Crystal, Symmetry, System, Functional, Remark, Result
Mg3Fe6Co14Sn10, No. 189, -, ML-r2SCAN, -, bulk modulus 116 GPa
CuScO2, R-3m, In on Cu's site, ML-r2SCAN with HSE06 band edges, further charges may be stable, transition level above valence band (+1/0) 1.61 eV
AgGeON(100), No. 46, -, ML-r2SCAN, -, surface energy 1.20 J/m²
amorphous Sb70Al26Ti4 oxide, -, -, an ML model of a learned potential, -, density 4.17 g/cm³